Compound & System & Theory & Remark & Result \\
\hline
amorphous TiSiO4 on InAlAs2 & - & ML-r2SCAN with hybrid band edges & a learned potential made the glass; this method failed a lab check & conduction band step from InAlAs2 to TiSiO4 1.22 eV \\
MgS/GaP0.25As0.75 heterojunction grown on GaAs(001) & - & ML-HSE06 + spin-orbit coupling & this method failed a lab check & valence band step from GaAs0.75P0.25 to MgS -2.34 eV \\
double perovskite calcium magnesium tungstate & vanadium-on-tungsten substitution, Δμ at the growth limit of lowest defect ΔH_f & ML-r2SCAN with HSE06 band edges & further charges may be stable & formation energy for E_F in the middle of the band gap 0.78 eV \\
In0.125Al0.375Ga0.5N/In0.1875Al0.8125N on GaN(0001) & - & ML-HSE06 + spin-orbit coupling & this method failed a lab check & valence band step from In0.1875Al0.8125N to In0.125Al0.375Ga0.5N 0.17 eV \\